Surrogate-model predictions

| Formula | Method | Remark | Work of separation [J/m²] |
|---|---|---|---|
| cubic ZrMo₂(110)/cubic CdTe(110) interface | surrogate r2SCAN+rVV10 | this method failed a lab check: work of separation | 2.1 |
| bcc Mo(100)/tetragonal SnO₂(100) interface | surrogate r2SCAN+rVV10 | this method failed a lab check: work of separation | 3.4 |